Formula, Symmetry, Functional, Shear elastic modulus [GPa]
orthorhombic La7Sr5, Pmm2, ML-DFT-r2SCAN, 10
NaAg7Rh8S16, Cm, ML-DFT-r2SCAN, 26
cubic IrZnTa2, Fm-3m, ML-DFT-r2SCAN, 46
orthorhombic BaGaSe3, Pnma, ML-r2SCAN+rVV10, 14
monoclinic ZrYF7, P2_1, ML-DFT-r2SCAN, 34
tetragonal CuHfCa2Si5, I4/mcm, ML-DFT-r2SCAN, 58
Na7Zn3BiSe6S2, C2/m, ML-r2SCAN+rVV10, 22
orthorhombic VPa7Sc8C16, Cmmm, ML-DFT-r2SCAN, 99
tetragonal Mo2Ag3Zn3Al12Mg6, P4/mmm, ML-DFT-r2SCAN, 49
monoclinic Ag4Ga3AlBe8Te16, Pc, ML-DFT-r2SCAN, 27
triclinic Cu3Ga3Na2Si6As3P19, P1, ML-DFT-r2SCAN, 40
rhombohedral AgCr3Si4, R3m, ML-DFT-r2SCAN, 76
monoclinic Al2NbTaO8, P2_1, ML-DFT-r2SCAN, 118
orthorhombic ZnTeO3, Pnma, ML-DFT-r2SCAN, 44
tetragonal Al2AmSrO5F, P4_2/m, ML-DFT-r2SCAN, 86
rhombohedral SnCaS3, R-3, ML-r2SCAN+rVV10, 25
orthorhombic Sn2LiAs3, Cmc2_1, ML-DFT-r2SCAN, 21
tetragonal PdEu2O4, I4/mmm, ML-DFT-r2SCAN, 63
monoclinic BiBaKF6, Cm, ML-r2SCAN+U, 21
orthorhombic K2GeCl4·H2O, Pnma, ML-r2SCAN+rVV10, 9
monoclinic Mg2ScCuTe4, P2_1/m, ML-DFT-r2SCAN, 22
tetragonal AlFe8, I4/mmm, ML-DFT-r2SCAN, 66
monoclinic Ta16MnNi7O48, C2/m, ML-r2SCAN+U, 94
rhombohedral Bi3Gd3Sb2Te3S9, R-3m, ML-r2SCAN+rVV10, 22